Crystal  Symmetry  Theory  Result
Zn3P4  Fdd2  ML-r2SCAN  mean LO phonon frequency ω_LO 23.5 meV
FeMn4BaGe2Sb  P4mm, tetragonal  ML-r2SCAN  net magnetization 0.001 μ_B/atom